Estimated by a model fitted to DFT

Strontium on the hafnium site paired with a potassium interstitial in m-HfO2 was studied in ML-predicted HSE06, where its Fermi-level-dependent binding energy at the host's own trapped hole's level equals -0.13 eV.
Within ML-HSE06, Si on O's site next to Ti on Al's site in alpha-Al2O3 (R-3c) (remark: shallow levels aren't counted) is found to have a -2/-3 level relative to the VBM of 7.38 eV.
Within ML-HSE06, oxygen replacing a silicon atom paired with sulfur substituting for carbon in 3C-SiC (F-43m) is found to have a pair binding energy (O_Si(0) + S_C(+2) + 2 e⁻ → O_Si–S_C(0)) of 2.47 eV.
A pair made of the vanadium interstitial and Ge on the Si site in alpha-quartz silica (P3221) was studied in estimated DFT-HSE06 (remark: shallow levels aren't counted), where its (0/-) charge transition level above the VBM equals 6.22 eV.
C in place of one N atom paired with a Sr atom occupying a Ga site in wurtzite GaN (P63mc) was studied in ML-HSE06, where its pair binding energy at total charge 0 equals 0.84 eV.